Surrogate-model predictions

diamond cubic Si [Fd-3m], nearest-neighbour configuration of Ga substituting for Si and a single Pd atom replacing Si / ML-HSE06 / binding energy evaluated at mid-gap: 0.59 eV
4H-SiC, substitutional magnesium on the silicon sublattice beside iodine in place of one silicon atom / ML-HSE06 / binding energy (positive if they attract) (I_Si(+2) + Mg_Si(-2) → I_Si–Mg_Si(0)): 1.93 eV
monoclinic HfO2 [P21/c], H_i defect immediately neighbouring K at a site normally held by Hf / ML-estimated HSE06 / binding energy, neutral complex from neutral partners: 5.12 eV
wurtzite GaN [P63mc], As_Ga substitution next to Mn at a Ga site / estimated HSE06 / binding energy associated with As_Ga(+2) + Mn_Ga(-1) → As_Ga–Mn_Ga(+1): 1.14 eV
Hf0.5Zr0.5O2 in hafnia's polar orthorhombic form, with Hf and Zr in alternate (001) planes, nearest-neighbour pair of the Ca_Zr substitutional defect and the Hf monovacancy / estimated HSE06 / binding energy (positive if they attract) (between neutral defects): 1.41 eV
β-Ga2O3 [C2/m], complex of molybdenum substituting for gallium and substitutional sulfur on the oxygen sublattice / ML-HSE06 / binding energy of the +1 complex: -0.03 eV